Machine-learning estimates, not calculations

| Crystal | System | Functional | Migration barrier [eV] |
|---|---|---|---|
| 3C-SiC | As_Si with a neighbouring V_Si carrying total charge -2 | ML-HSE06 | 3.51 |